Estimates, from a fitted model

Columns: ML-estimated incompressibility [GPa]; ML-estimated shear modulus [GPa]
Zn2Cu (No. 140) = 102 45
Pd23Ga6 = 175 58
MnTe2NO7 = 52 26
CF3 = 6.6 5.3
TiGeIr = 204 80
LaZn0.05S0.95 = 85 40
BBi = 86 55
Sc6Ge = 65 36
GeTeO4 = 40.0 27
Fe4Co2Sb12RuPt10 = 133 43
ordered Al0.5Ga0.5O (No. 166) = 162 100
Ta2Mn(PbO3)3 = 114 58
ZnIn2O4 = 168 62
YbZn2Bi2 = 46.0 19
CsSe2 (No. 122) = 12.3 6.3
Ti2CSe (No. 194) = 172 110
LiVCo3O6 = 117 47
C2CoSi = 198 100
Sc3C2 (No. 164) = 106 57
Ta0.04Cr1.96GeB = 180 110
NiO2 = 75 55
Nb3.58Al0.42 = 176 48
Ga4SiC4 = 155 100
Sm25Pd49P33 = 128 46
Li0.2Co0.8O = 156 63
Te0.75Se0.25O3 = 72 65
Bi11Er2H2O26Ta3 = 84 40
TmRu2O4 = 184 63
K2Zn3Te4 = 24.0 12
HgS0.15Se0.85 = 56 15
Cu3Sb2 = 88 34
ErV2 = 89 26